ML estimates for possibly hypothetical materials.

Compound  Method  Remark  Result
Fm-3m NaI(110) on P21/m HfSe3(001)  ML-r2SCAN+rVV10 with HSE06 band edges  -  barrier height for holes going from NaI to HfSe3 -0.38 eV
rhombohedral CaSnF6 (01-12) grown on cubic InSb (110)  ML-r2SCAN+rVV10 with HSE06 band edges  -  barrier height for holes going from CaSnF6 to InSb -6.69 eV
fluorite CaF2 (110) grown on tetragonal AlInP2 (112) [zincblende (110)]  ML-r2SCAN+rVV10 with HSE06 band edges  -  barrier height for holes going from CaF2 to AlInP2 -5.50 eV
F-43m BeTe(110) on Pnma BiCuS2(001)  ML-r2SCAN+rVV10 with HSE06 band edges  -  barrier height for holes going from BeTe to BiCuS2 0.73 eV
cubic SrF2 (111) grown on tetragonal WO3 (001)  ML-r2SCAN+rVV10 with HSE06 band edges  -  barrier height for holes going from SrF2 to WO3 -0.96 eV
I-42d CaGeN2(101) on P21/c La2Si2O7(001)  ML-r2SCAN+rVV10 with HSE06 band edges  -  barrier height for holes going from CaGeN2 to La2Si2O7 2.46 eV
C2/m In2Si2O7(110) on P3221 SiO2(10-10)  ML-r2SCAN+rVV10 with HSE06 band edges  -  barrier height for holes going from In2Si2O7 to SiO2 -0.11 eV
trigonal BaZnO2 (10-10) grown on hexagonal CaAgAs (10-10)  ML-r2SCAN+rVV10 with HSE06 band edges  -  barrier height for holes going from BaZnO2 to CaAgAs -3.03 eV
rhombohedral IrF3 (0001) grown on rhombohedral Ba3As2O8 (0001)  ML-r2SCAN+rVV10 with HSE06 band edges  -  barrier height for holes going from IrF3 to Ba3As2O8 1.76 eV
trigonal ZrSe2 (0001) grown on orthorhombic PtO2 (110)  ML-r2SCAN+rVV10 with HSE06 band edges  -  barrier height for holes going from ZrSe2 to PtO2 1.13 eV
Fm-3m LiBr(100) on P4mm BaTiO3(110)  ML-r2SCAN+rVV10 with HSE06 band edges  -  barrier height for holes going from LiBr to BaTiO3 0.61 eV
hexagonal SrCuAs (0001) grown on hexagonal Na3P (10-11), lattice match 3  ML-r2SCAN+rVV10 with HSE06 band edges  -  barrier height for holes going from SrCuAs to Na3P 1.29 eV
orthorhombic Bi2TeO6 (110) grown on zinc-blende ZnTe (111)B, lattice match 2  ML-r2SCAN+rVV10 with HSE06 band edges  -  barrier height for holes going from Bi2TeO6 to ZnTe -2.23 eV
TiO2 (101) [I41/amd] grown on monoclinic B4C (010)  ML-r2SCAN+rVV10 with HSE06 band edges  -  barrier height for holes going from TiO2 to B4C -2.14 eV
orthorhombic ScAlN2 (110) [wurtzite (10-10)] grown on cubic ZnS (110)  ML-r2SCAN+rVV10 with HSE06 band edges  -  barrier height for holes going from ScAlN2 to ZnS -0.30 eV
cubic BaSnO3 (110) grown on cubic TiPtGe (110)  ML-r2SCAN+rVV10 with HSE06 band edges  -  barrier height for holes going from BaSnO3 to TiPtGe -2.83 eV
C2/c Y2GeO5(20-1) on I41/amd ScPO4(100)  ML-r2SCAN+rVV10 with HSE06 band edges  -  barrier height for holes going from Y2GeO5 to ScPO4 0.76 eV
cubic Mg3NF3 (100) grown on anti-Ruddlesden–Popper Ca4Bi2O (001)  ML-r2SCAN+rVV10 with HSE06 band edges  -  barrier height for holes going from Mg3NF3 to Ca4Bi2O -3.47 eV
trigonal Li2CeP2 (0001) grown on hexagonal MoSe2 (0001)  ML-r2SCAN+rVV10 with HSE06 band edges  -  barrier height for holes going from Li2CeP2 to MoSe2 0.59 eV
R-3m NaScO2(0001) on Fd-3m ZnGa2O4(111)  ML-r2SCAN+rVV10 with HSE06 band edges  -  barrier height for holes going from NaScO2 to ZnGa2O4 -0.56 eV
Fd-3m MgAl2O4(100) on I4/mcm AgAuF4(100)  ML-r2SCAN+rVV10 with HSE06 band edges  -  barrier height for holes going from MgAl2O4 to AgAuF4 -0.62 eV
Pbcn CaNb2O6(100) on P21/c SrNb2O6(011)  ML-r2SCAN+rVV10 with HSE06 band edges  -  barrier height for holes going from CaNb2O6 to SrNb2O6 -0.33 eV
hexagonal PrBr3 (10-10) grown on cubic MgSe2 (100)  ML-r2SCAN+rVV10 with HSE06 band edges  4f levels left out  barrier height for holes going from PrBr3 to MgSe2 -1.76 eV
orthorhombic Si2N2O (100) grown on α-BiNbO4 (010)  ML-r2SCAN+rVV10 with HSE06 band edges  -  barrier height for holes going from Si2N2O to BiNbO4 -2.36 eV